Rough figures, taken from calculations and perturbed at random.

System: Se_As or Se_P at the In0.5Al0.5As/InP(001) interface (1.43×10¹⁴ atoms/cm²); functional: approximate DFT-r2SCAN; energy to transfer the dopant from the InP interior to the interface: about 0.0 eV.
For Pb_Ge or Pb_Si at the Ge/Si(001) interface (1.69×10¹⁴ atoms/cm²), the approximate DFT-r2SCAN change in the band-edge discontinuities (Ge side minus Si side) is -0.03 eV.
Based on approximate DFT-HSE06, the binding energy of the complex (energy cost of separating the pair) for neutral pair from neutral constituents for Al on Zr's site next to Sc on Zr's site in monoclinic ZrO2 (P21/c) (remark: the host may rearrange around Al_Zr–Sc_Zr(0)) is estimated at 1.02 eV.
The approximate DFT-r2SCAN value of the solute segregation energy ΔE_seg referenced to a bulk-like site in Si for N in place of Ge or Si at the interface of Si on Si0.75Ge0.25(001) (0.83×10¹⁴ per cm²) (remark: another sort of site lies lower; the alloy is an ordered stand-in; a nearly equal site gives another shift) is -0.1 eV.
In this work, the binding energy of the complex (energy cost of separating the pair) for neutral pair from neutral constituents for Ga at the Si position adjacent to F at the C position in 4H-SiC (P6_3mc, hexagonal) at the approximate DFT-HSE06 level is 3.8 eV.
When Hf at the Al position adjacent to Hf at the Al position in AlN is treated with approximate DFT-r2SCAN, the (+/0) CTL above the VBM is 4.50 eV.
The table lists the approximate DFT-r2SCAN energy to transfer the dopant from the GaAs interior to the interface for Zn_Al or Zn_Ga at the Al0.25Ga0.75As/GaAs(001) interface (1.56×10¹⁴ atoms/cm²) as 0.05 eV.
Here the activation energy of diffusion for diffusion of Ag-site Zr via Ag vacancies in Ag is given by approximate DFT-r2SCAN as 1.5 eV.
If approximate DFT-r2SCAN is used for the largely disordered Pb/a-ZrO2 interface, with 2 O/nm² at the interface (remark: a learned potential made the glass), the resulting unrelaxed work of separation is 1.5 J/m2.
Our approximate r2SCAN+rVV10 with HSE06 band edges estimate of the band offset VBM(film) − VBM(substrate) for orthorhombic GeSe (001)/cubic AlSb (110) is about -0.43 eV.
